Surrogate-model predictions

Crystal, Functional, Remark, Result
I4/mmm Mn2Au(110) on Fm-3m Ag(100), surrogate r2SCAN+rVV10, -, work of separation per unit area 2.09 J m-2
rhodium silicide (110) covered by hafnium(0001), surrogate r2SCAN+rVV10, "this method has passed no lab check, and failed one on pairs that react", interface separation energy 3.94 J m-2
silica(001) (P4_12_12) covered by hexagonal nickel antimonide (10-10), surrogate r2SCAN+rVV10, this method failed a lab check: work of separation, work of separation per unit area 0.82 J m-2
hexagonal beryllium oxide (0001)A covered by rhombohedral indium monoselenide (0001), surrogate r2SCAN+rVV10, -, work of separation per unit area 0.29 J m-2
tetragonal platinum(II) sulfide (101) covered by trigonal zirconium ditelluride (0001), surrogate r2SCAN+rVV10, this method failed a lab check: work of separation, work of separation per unit area 0.37 J m-2
cubic ruthenium disulfide (100) covered by hexagonal Hf5Al3N(10-10), surrogate r2SCAN+rVV10, this method failed a lab check: work of separation, work of separation per unit area 2.81 J m-2
cubic ZrMo2(100) covered by cubic copper(111), surrogate r2SCAN+rVV10, -, work of separation per unit area 3.45 J m-2
trigonal CaMg2Bi2(0001) covered by cubic lithium(111), surrogate r2SCAN+rVV10, this method failed a lab check: work of separation, work of separation per unit area 1.24 J m-2